CuAl2 (110) [I4/mcm] deposited on PbZrO3 (001) [Pbam] was studied in ML-r2SCAN+rVV10 (remark: this method failed a lab check), where its work of separation W_sep equals 1.5 J m⁻².
Within ML-r2SCAN+rVV10, SrMoO4 (001) [I41/a] deposited on InGaP2 (100) [P-4m2] [zincblende (110)] (remark: this method failed a lab check) is found to have a work of separation W_sep of 0.6 J m⁻².
Within ML-r2SCAN+rVV10, Fm-3m ThN(100) on Fm-3m LiI(110), fit 3 (remark: this method failed a lab check) is found to have a work of separation W_sep of 0.6 J m⁻².
Ba2ZnSb2 (010) [Ibam] deposited on CuInS2 (101) [I-42d] was studied in ML-r2SCAN+rVV10 (remark: this method failed a lab check), where its work of separation W_sep equals 0.9 J m⁻².
Within ML-r2SCAN+rVV10, P4/nmm LaOCl(001) on P63/mmc Nb2AlC(0001) (remark: this method failed a lab check) is found to have a work of separation W_sep of 1.4 J m⁻².
Mo3Ga (111) [Pm-3n] deposited on IrSi (101) [Pnma] was studied in ML-r2SCAN+rVV10 (remark: this method failed a lab check), where its work of separation W_sep equals 4.6 J m⁻².
Within ML-r2SCAN+rVV10, PdF4 (110) [Fdd2] deposited on BaCu2Se2 (001) [Pnma] (remark: this method failed a lab check) is found to have a work of separation W_sep of 2.6 J m⁻².
Within ML-r2SCAN+rVV10, Bi3Se4 (0001) [R-3m] deposited on OsSb2 (010) [Pnnm] (remark: this method failed a lab check) is found to have a work of separation W_sep of 0.7 J m⁻².
I41/amd Sn(110) on R-3m PtCoO2(01-12) was studied in ML-r2SCAN+rVV10 (remark: this method failed a lab check), where its work of separation W_sep equals 1.6 J m⁻².
BaB2Se6 (001) [Cmce] deposited on ScAlN2 (100) [Pmc21] [wurtzite (11-20)] was studied in ML-r2SCAN+rVV10 (remark: this method failed a lab check), where its work of separation W_sep equals 0.7 J m⁻².
BaMg2Bi2 (0001) [P-3m1] deposited on TiIr3 (110) [Pm-3m], coincidence cell 3 was studied in ML-r2SCAN+rVV10 (remark: this method failed a lab check), where its work of separation W_sep equals 3.0 J m⁻².
Cu2CdSnS4 (001) [I-42m] deposited on SnO (001) [P4/nmm] was studied in ML-r2SCAN+rVV10 (remark: this method failed a lab check), where its work of separation W_sep equals 0.5 J m⁻².
Within ML-r2SCAN+rVV10, Pnma LaScO3(100) on P-4m2 AlGaAs2(100) [zincblende (110)] (remark: this method failed a lab check) is found to have a work of separation W_sep of 1.8 J m⁻².
Within ML-r2SCAN+rVV10, CdS (111)A [F-43m] deposited on RbErO2 (0001) [R-3m] (remark: this method failed a lab check) is found to have a work of separation W_sep of 0.3 J m⁻².
R-3m AgInO2(01-12) on I41/amd YVO4(100) was studied in ML-r2SCAN+rVV10 (remark: this method failed a lab check), where its work of separation W_sep equals 1.0 J m⁻².
Within ML-r2SCAN+rVV10, PbSe (100) [Fm-3m] deposited on MgAu (100) [Pm-3m] (remark: this method failed a lab check) is found to have a work of separation W_sep of 1.1 J m⁻².